## a-Te0.49Se0.26Ge0.2Si0.05
ML-HSE06 results
remark: a learned potential made the glass
estimated bandgap without tail states: 1.56 eV

## a-Si0.67Al0.2Ta0.13O1.96
ML-HSE06 results
remark: a learned potential made the glass
estimated band gap including tail states: 5.12 eV

## a-Si0.97Mg0.03O1.97
ML-HSE06 results
remark: a learned potential made the glass
estimated band gap including tail states: 6.18 eV

## a-Se0.85Ga0.09As0.06
ML-r2SCAN+D3 results
remark: a learned potential made the glass
estimated bandgap without tail states: 1.42 eV

## amorphous Y47Si32Al21 oxynitride with 10% N
ML-HSE06 results
remark: a learned potential made the glass
estimated band gap including tail states: 4.78 eV

## a-Al0.41La0.31Si0.19Ta0.09O1.69
ML-HSE06 results
remark: a learned potential made the glass
estimated band gap including tail states: 5.47 eV

## a-GaScOx (Ga:Sc = 92:8)
ML-HSE06 results
remark: a learned potential made the glass
estimated band gap including tail states: 4.19 eV

## amorphous Ge71Ga29 oxynitride with 33% N
ML-HSE06 results
remark: a learned potential made the glass
estimated band gap including tail states: 3.46 eV

## amorphous silicon tantalum oxynitride (Si0.58Ta0.42O2.017N0.129)
ML-HSE06 results
remark: a learned potential made the glass
estimated band gap including tail states: 4.30 eV

## amorphous As19Ge22Al14S40Se5
ML-HSE06 results
remark: a learned potential made the glass
estimated bandgap without tail states: 2.36 eV

## a-Ga0.77Sc0.23O1.05N0.3
ML-r2SCAN results
remark: a learned potential made the glass
estimated band gap including tail states: 2.71 eV

## amorphous silicon aluminum oxynitride (Si0.81Al0.19O1.339N0.378)
ML-r2SCAN results
remark: a learned potential made the glass
estimated band gap including tail states: 4.02 eV

## a-Ge0.32Te0.28Se0.21Si0.19
ML-HSE06 results
remark: a learned potential made the glass
estimated bandgap without tail states: 1.62 eV

## a-Ti0.51Sc0.28Ta0.21O1.96
ML-HSE06 results
remark: a learned potential made the glass
estimated band gap including tail states: 4.18 eV

## amorphous Si52Y36Ta7Ti5 oxide
ML-HSE06 results
remark: a learned potential made the glass
estimated band gap including tail states: 4.91 eV

## amorphous Si88Ta12 oxynitride with 8% N
ML-HSE06 results
remark: a learned potential made the glass
estimated band gap including tail states: 4.22 eV

## a-Sb0.72Te0.15Si0.13
ML-HSE06 results
remark: a learned potential made the glass
estimated bandgap without tail states: 1.23 eV

## a-Mg0.56Al0.31Si0.13O1.29
ML-r2SCAN results
remark: a learned potential made the glass
estimated band gap including tail states: 3.79 eV

## amorphous silicon lanthanum aluminum oxynitride (Si0.64La0.28Al0.08O0.948N0.581)
ML-HSE06 results
remark: a learned potential made the glass
estimated band gap including tail states: 4.29 eV

## amorphous Sb80Sc20 oxide
ML-r2SCAN results
remark: a learned potential made the glass
estimated band gap including tail states: 2.63 eV

## amorphous Al67Ta23As7Ti3 oxide
ML-r2SCAN results
remark: a learned potential made the glass
estimated band gap including tail states: 3.64 eV

## a-S0.81Sb0.13Ge0.06
ML-r2SCAN+D3 results
remark: a learned potential made the glass
estimated bandgap without tail states: 1.85 eV

## a-Si0.43La0.39Ta0.18O1.89
ML-HSE06 results
remark: a learned potential made the glass
estimated band gap including tail states: 5.46 eV

## a-Si0.61Sr0.23La0.11Sc0.05O1.69
ML-HSE06 results
remark: a learned potential made the glass
estimated band gap including tail states: 5.62 eV

## amorphous silicon strontium titanium oxynitride (Si0.61Sr0.32Ti0.07O1.486N0.129)
ML-HSE06 results
remark: a learned potential made the glass
estimated band gap including tail states: 4.09 eV

## amorphous Al59Si34Ti7 oxynitride with 38% N
ML-r2SCAN results
remark: a learned potential made the glass
estimated band gap including tail states: 2.25 eV

## a-Ti0.54Si0.38Sr0.08O1.92
ML-r2SCAN results
remark: a learned potential made the glass
estimated band gap including tail states: 3.08 eV

## a-Ti0.6Si0.23Y0.17O1.92
ML-r2SCAN results
remark: a learned potential made the glass
estimated band gap including tail states: 3.05 eV

## a-Al0.42Si0.42Mg0.16O1.63
ML-HSE06 results
remark: a learned potential made the glass
estimated band gap including tail states: 5.46 eV

## a-SiO2–SrO–Y2O3–TiO2 (50.6 mol% SiO2, 29.2 mol% SrO, 12.4 mol% Y2O3, 7.9 mol% TiO2)
ML-r2SCAN results
remark: a learned potential made the glass
estimated band gap including tail states: 3.63 eV

## a-Se0.52Si0.38Sb0.1
ML-HSE06 results
remark: a learned potential made the glass
estimated bandgap without tail states: 2.29 eV

## a-S0.74Sb0.26
ML-HSE06 results
remark: a learned potential made the glass
estimated bandgap without tail states: 1.94 eV